Output of a DFT surrogate (not calculations)

1. SrMg2Sb2 [#164], O_Sb: ML-r²SCAN+rVV10 with HSE06 band edges (remark: further charges may be stable) (-/0) acceptor level below the conduction band 0.15 eV
2. Ag4Au3Ga [#71]: ML-DFT-r2SCAN spin-orbit-corrected cohesive energy E_coh 3.18 eV atom⁻¹